# Surrogate-model predictions (not first-principles results)

[ML-r2SCAN] H7 Sr3 Tc1 (space group P63/mmc, #194): electron eff. mass (ab plane) = 1.43 m₀
[ML-r2SCAN] scandium oxysulphide (Sc2O2S) (space group P63/mmc, #194): electron eff. mass (ab plane) = 0.73 m₀
[ML-r2SCAN+U] B1 F6 Rh1 (space group I4/mmm, #139): electron eff. mass (ab plane) = 2.11 m₀
[ML-r2SCAN+U] La2W2O7 (space group I41/a): electron eff. mass (ab plane) = 1.83 m₀
[ML-r2SCAN] Al2 Hf1 O7 Sr2 (space group P-421m, #113): electron eff. mass (ab plane) = 0.48 m₀
[ML-r2SCAN] Mg1 O8 Si1 V2 (space group P-3, #147): electron eff. mass (ab plane) = 6.0 m₀
[ML-r2SCAN] C1 K2 O12 Te3 (space group R-3m, #166): electron eff. mass (ab plane) = 0.48 m₀
[ML-r2SCAN+rVV10] Br2 H2 Th1 (space group R-3m, #166): electron eff. mass (ab plane) = 2.11 m₀
[ML-r2SCAN] Cl1 Co2 F13 Mg1 (space group P63/m, #176): electron eff. mass (ab plane) = 22.3 m₀
[ML-r2SCAN+rVV10] In4 S7 Sn1 (space group P-3m1, #164): electron eff. mass (ab plane) = 0.279 m₀
[ML-r2SCAN] Cl1 F2 K1 (space group P63/mmc, #194): electron eff. mass (ab plane) = 2.18 m₀
[ML-r2SCAN] Cs2KLu3Se4S2 (space group P-3m1): electron eff. mass (ab plane) = 0.44 m₀
[ML-r2SCAN+rVV10] Ba4 Np1 S6 (space group R-3c, #167): electron eff. mass (ab plane) = 14.7 m₀
[ML-r2SCAN+rVV10] Ba1 Br3 Rb1 (space group R3c, #161): electron eff. mass (ab plane) = 0.42 m₀
[ML-r2SCAN+U] Cl6 Mn2 Pb1 (space group P-31m, #162): electron eff. mass (ab plane) = 1.78 m₀
[ML-r2SCAN+rVV10] palladous bromide (PdBr2) (space group R-3, #148): electron eff. mass (ab plane) = 2.28 m₀
[ML-r2SCAN+rVV10] ordered Rb0.5K0.5NaS (space group P4mm, #99): electron eff. mass (ab plane) = 0.33 m₀
[ML-r2SCAN+rVV10] C20H36ClCuN4 (space group I-4m2, #119): electron eff. mass (ab plane) = 6.3 m₀
[ML-r2SCAN+rVV10] Bi1 Cl6 K2 Na1 (space group R3, #146): electron eff. mass (ab plane) = 1.50 m₀
[ML-r2SCAN] Fr1 La1 Nb2 O7 (space group P4/mmm, #123): electron eff. mass (ab plane) = 0.34 m₀
[ML-r2SCAN] Ba3 Co2 H12 (space group P-3m1, #164): electron eff. mass (ab plane) = 1.68 m₀
[ML-r2SCAN] Am1 K3 O6 Sm2 (space group P-3m1, #164): electron eff. mass (ab plane) = 6.3 m₀
[ML-r2SCAN] langasite-type Ba3Zn3(TeO6)(PO4)2: electron eff. mass (ab plane) = 0.53 m₀
[ML-r2SCAN] Ag3 Mo1 S8 Sc3 (space group R-3m, #166): electron eff. mass (ab plane) = 1.55 m₀
[ML-r2SCAN] Li3MoH8 (space group I-42m): electron eff. mass (ab plane) = 2.24 m₀
[ML-r2SCAN] H7 Li3 Ti1 (space group I41cd, #110): electron eff. mass (ab plane) = 1.07 m₀
[ML-r2SCAN] Cd1 S14 Sb3 Y3 Zn1 (space group P4mm, #99): electron eff. mass (ab plane) = 0.47 m₀
[ML-r2SCAN+rVV10] Au1 Rb4 S8 Sc3 (space group P42/nmc, #137): electron eff. mass (ab plane) = 1.17 m₀
[ML-r2SCAN+rVV10] Ba1 Rb2 S7 U2 (space group I4/mmm, #139): electron eff. mass (ab plane) = 5.0 m₀
[ML-r2SCAN] Cs4 O8 Sc1 Tl3 (space group R-3m, #166): electron eff. mass (ab plane) = 0.37 m₀
[ML-r2SCAN] Sr3SbBO3 (space group P63/mmc): electron eff. mass (ab plane) = 0.75 m₀
[ML-r2SCAN+U] Cd1 Ga1 O4 Rh1 (space group P4122, #91): electron eff. mass (ab plane) = 0.38 m₀